Estimates for ideal, clean interfaces

{"compound": "cubic RuAl(100)/tetragonal CoGa3(100)", "method": "estimated r²SCAN+rVV10", "ideal work of separation (W_sep) [J/m²]": 4.59}
{"compound": "cubic V3Ge(111)/cubic Ge(111)", "method": "estimated r²SCAN+rVV10", "remark": "this method failed a lab check: work of separation", "ideal work of separation (W_sep) [J/m²]": 3.54}
{"compound": "η′-Cu6Sn5(001)/cubic YbHg(100)", "method": "estimated r²SCAN+rVV10", "ideal work of separation (W_sep) [J/m²]": 2.33}
{"compound": "P213 PtAl(110) on I4/mmm TiAl3(001)", "method": "estimated r²SCAN+rVV10", "ideal work of separation (W_sep) [J/m²]": 3.58}
{"compound": "cubic LuRh2(111)/cubic Fe3O4(111)", "method": "estimated r²SCAN+rVV10", "ideal work of separation (W_sep) [J/m²]": 3.27}
{"compound": "I4/mmm WSi2(001) on R-3m B6As(10-11)", "method": "estimated r²SCAN+rVV10", "remark": "this method failed a lab check: work of separation", "ideal work of separation (W_sep) [J/m²]": 3.11}
{"compound": "Pnma PdGe(011) on Pnma Nb2C(011)", "method": "estimated r²SCAN+rVV10", "ideal work of separation (W_sep) [J/m²]": 2.65}
{"compound": "hexagonal Nb3Se4(10-10)/rhombohedral PdCoO2(01-12)", "method": "estimated r²SCAN+rVV10", "ideal work of separation (W_sep) [J/m²]": 1.44}
{"compound": "monoclinic Co2Al9(001)/tetragonal TaMoN(001)", "method": "estimated r²SCAN+rVV10", "ideal work of separation (W_sep) [J/m²]": 2.36}
{"compound": "CsCl-type YbPd(110)/orthorhombic Rb2PtS2(001)", "method": "estimated r²SCAN+rVV10", "remark": "this method failed a lab check: work of separation", "ideal work of separation (W_sep) [J/m²]": 0.86}
{"compound": "cubic YbHg(110)/orthorhombic Y3TaO7(100)", "method": "estimated r²SCAN+rVV10", "remark": "this method failed a lab check: work of separation", "ideal work of separation (W_sep) [J/m²]": 1.66}
{"compound": "tetragonal Nb3Si2(110)/orthorhombic ZrSi(001)", "method": "estimated r²SCAN+rVV10", "ideal work of separation (W_sep) [J/m²]": 3.58}
{"compound": "orthorhombic FeAl3Si2(100)/rhombohedral RbYS2(10-14)", "method": "estimated r²SCAN+rVV10", "remark": "this method failed a lab check: work of separation", "ideal work of separation (W_sep) [J/m²]": 0.55}
{"compound": "L12 ScRh3(100)/cubic Nb3Sn(100)", "method": "estimated r²SCAN+rVV10", "ideal work of separation (W_sep) [J/m²]": 5.08}
{"compound": "tetragonal Ta2Si(112)/cubic AlSb(111)A", "method": "estimated r²SCAN+rVV10", "remark": "this method failed a lab check: work of separation", "ideal work of separation (W_sep) [J/m²]": 2.74}
{"compound": "Al(001) deposited on W-terminated W2B(001)", "method": "estimated r²SCAN+rVV10", "remark": "this method has passed no lab check, and failed one on pairs that react", "separation work [J/m²]": 4.45}
{"compound": "rhombohedral NaBiO3(0001)/cubic ZnS(110)", "method": "estimated r²SCAN+rVV10", "ideal work of separation (W_sep) [J/m²]": 0.26}
{"compound": "fcc Cu(111)/cubic InP(110)", "method": "estimated r²SCAN+rVV10", "remark": "this method failed a lab check: work of separation", "ideal work of separation (W_sep) [J/m²]": 1.69}
{"compound": "tetragonal Zr2Ni(110)/hexagonal NbN(10-10)", "method": "estimated r²SCAN+rVV10", "ideal work of separation (W_sep) [J/m²]": 3.66}
{"compound": "C2/m Ga4GeO8(001) on R-3c AlF3(01-12)", "method": "estimated r²SCAN+rVV10", "ideal work of separation (W_sep) [J/m²]": 0.87}
{"compound": "Cmcm ScGe2(021) on Fm-3m Co(110)", "method": "estimated r²SCAN+rVV10", "ideal work of separation (W_sep) [J/m²]": 3.46}
{"compound": "P63/mmc C(0001) on P4/mmm TiAl(101)", "method": "estimated r²SCAN+rVV10", "ideal work of separation (W_sep) [J/m²]": 0.65}
{"compound": "MoSi2-type TaNi2(001)/triclinic HfZrO4(110) [baddeleyite (110)]", "method": "estimated r²SCAN+rVV10", "remark": "this method failed a lab check: work of separation", "ideal work of separation (W_sep) [J/m²]": 1.62}
{"compound": "TiSi2(021) [Cmcm]/cubic BaMoO3(110)", "method": "estimated r²SCAN+rVV10", "ideal work of separation (W_sep) [J/m²]": 1.39}